Compound	Space group	Case	Theory	Remark	Result
BiGd3O6	P21/c	-	ML-DFT-r2SCAN	-	mean electron mass 1.5 electron masses
InxGa1−xAs (x = 0.125)/Al0.75Ga0.25As0.125P0.875 heterojunction, coherently strained to (001)-oriented InP	-	-	ML-HSE06 + SOC	this method failed a lab check	electron barrier from the first layer into the second 0.2 eV
β-AlxIn1−xGaO3 (x = 0.5)/β-(AlxGa1−x)2O3 (x = 0.75) heterojunction, coherently strained to (−201)-oriented β-Ga2O3	-	-	an ML model of a dielectric-dependent hybrid + SOC	this method failed a lab check	electron barrier from the first layer into the second 1.1 eV
Na2CdSiO4	Pc	-	ML-DFT-r2SCAN	-	bulk modulus 74 GPa
(Dy,Rb)Ox-inserted amorphous SiO2/HfO2 (inserted cations: 75% Dy, 25% Rb)	-	-	ML-DFT-r2SCAN	a learned potential made the glass; this method failed a lab check; the HfO2 is largely crystalline	threshold shift -0.80 V
Na3AlH6	P21/c	-	ML-DFT-HSE06	-	predicted band gap 4.2 eV
Ag3BiTe4	P2/m, no. 10	-	ML-HSEsol	-	predicted band gap 0.0 eV
amorphous Ta22Te78	-	-	ML-DFT-r2SCAN	a learned potential made the glass	static dielectric constant 26
(110) Al3Ba2Zn2 surface	C2/m, no. 12	-	ML-DFT-r2SCAN	-	work function 2.3 eV
CrNi	Cmcm	(001) surface	ML-DFT-r2SCAN	-	work function 4.7 eV
CaxPb1−xSnO3 (x = 0.5)/AgTaO3 heterojunction, coherently strained to (001)-oriented SrTiO3	-	-	an ML model of a dielectric-dependent hybrid + SOC	this method failed a lab check	electron barrier from the first layer into the second -0.6 eV
GeSiO4	F-43m	O vacancy	ML-DD-RSH-CAM	further charges may be stable	transition level above valence band (+1/0) 4.3 eV
TiCu2Al deposited on InGaP2(001)	-	-	ML-DFT-r2SCAN	-	interface energy 0.5 J/m²
La2Mg5Sc2GaSb	P2/m	-	ML-DFT-r2SCAN	-	shear modulus 29 GPa
La2Zn27Cu3Au6	P1	-	ML-DFT-r2SCAN	-	plasma frequency 3.9 eV
(100) cubic Laves phase ytterbium dialuminide surface	-	-	an ML model of the study of adsorption in HSE06 (starting from r2SCAN's structures)	-	adsorption energy of F by HSE06 -2.4 eV
Sc3InAl2	P4/mmm	-	ML-DFT-r2SCAN	-	shear modulus 44 GPa
P-43m Cu3VSe4(100) on I-42d ZnSnAs2(110)	-	-	ML-r2SCAN+rVV10	this method failed a lab check	work of separation 0.6 J/m²
P42/mnm TiO2(100)/P-3m1 NiMg2Bi2(01-11) junction, coincidence cell 2	-	-	ML-r2SCAN+rVV10 with HSE06 band edges	-	valence offset (film less substrate) -3.1 eV
AlInMgSeTe3	P1, no. 1	-	ML-r2SCAN+rVV10	-	shear modulus 16 GPa
SiS2	I-42d	N on S's site	ML-DFT-HSE06	further charges may be stable	transition level above valence band (+1/0) 0.3 eV
Cl13FrHg5I4Sb2	R3, no. 146	-	ML-r2SCAN+rVV10	-	energy of formation -0.9 eV per atom
AlCr3V4	P4/mmm, no. 123	neutral Va_V defect, V-rich chemical potentials	ML-DFT-PBEsol	-	defect formation energy 2.6 eV
Rh(111) on CeO2(111) (fluorite structure)	-	-	ML-r2SCAN+rVV10 with HSE06 band edges	-	electron barrier 0.9 eV
amorphous 33.3In2O3–54.7ZnO–12SnO2 (mol%)	-	-	ML-r2SCAN+rVV10	a learned potential made the glass	density 6.5 g/cm³
P21/m MoTe2(001) on P21/c GeS2(001)	-	-	ML-r2SCAN+rVV10 with HSE06 band edges	this method failed a lab check	electron barrier 1.1 eV
CdTiGeO4	P-1	-	ML-DFT-HSE06	-	predicted band gap 2.6 eV
BaMgIn2Pd5Au4	I4/mmm	-	ML-DFT-r2SCAN	-	predicted band gap 0.0 eV
V2CaGeO4	I-4	-	ML-DFT-r2SCAN	without LO-TO splitting	top optical phonon 636 cm⁻¹
P4/nmm SrTiN2(001)/Fd-3m Si(110) junction, coincidence cell 4	-	-	ML-r2SCAN+rVV10 with HSE06 band edges	-	valence offset (film less substrate) -0.1 eV
AgGa2O6Sr2	C2/m, no. 12	-	ML-DFT-r2SCAN	without LO-TO splitting	top optical phonon 655 cm⁻¹
Pnma GeSe(100)/P63/mmc LiO(10-10) junction	-	-	ML-r2SCAN+rVV10 with HSE06 band edges	-	valence offset (film less substrate) 0.2 eV